Estimates, from a fitted model

# ML-estimated total thermal conductivity [W/(cm K)]; ML-estimated bulk modulus [gigapascals]; ML-estimated Vickers hardness H_V [HV]; ML-estimated coefficient of linear thermal expansion [10⁻⁶/K]; ML-estimated Young's modulus [GPa]
Ta0.2Nb0.8Cu3Se4: 0.0310 38.2 282 11.9 55
AlNaSi3Se8 (No. 2): 0.0085 24.2 263 14.7 31.5
SnPdY: 0.156 98 421 13.9 122
AgZr3Li9F22: 0.0156 52 282 23.5 71
V5MgRb3O15: 0.0163 53 428 12.6 71
AgTl3O2: 0.0112 26.6 114 19.1 28.2
Zn0.96Bi0.04O (No. 186): 0.151 136 476 4.5 110
Zr0.14W0.86C: 0.358 372 2523 5.1 551
BiNa9Te6: 0.0066 21.0 85 29.8 26.4
AlGeTe3: 0.0105 34.0 178 13.6 40.8
CdSrSi2O6: 0.0318 103 675 9.0 134
CuK4Si2O7: 0.0236 52 477 17.0 63
La0.3Gd0.7CrSb3: 0.0458 79 336 13.8 93
Eu2P6CoRu4O27: 0.0360 101 882 6.1 125
MgGeP2: 0.215 71 817 4.3 87
Zn0.9Be0.1Te: 0.053 53 166 8.6 64
PbCu2O4: 0.0283 129 479 10.3 109
LiGe4Rh: 0.122 94 596 15.1 139
ScS0.92Te0.08: 0.194 108 529 13.1 140
RuDySb: 0.101 119 500 10.7 136
CsNaO: 0.0118 29.3 151 28.7 31.7
CoCl3 (cobalt(III) chloride): 0.0189 23.1 180 24.2 35.1
NiYAs: 0.092 104 520 13.0 139
BiAgTl4Se4: 0.00305 35.2 65 21.1 36.3
V2Yb2Ca3Ge2O15: 0.0221 110 760 6.9 135
Pt2Rh (No. 63): 0.78 274 84 8.9 242
Dy2Y3In15S30: 0.0103 73 277 12.4 72
Al2ErBr8: 0.0066 10.1 83 26.8 12.6
CsI0.75Br0.25: 0.0081 13.3 19.4 48.5 18.3
Sc4Sr3O9: 0.0323 130 848 9.6 180
Zn8SiSn3: 0.229 61 373 17.1 80
CdSb2Sn: 0.0341 47.9 220 5.8 48.3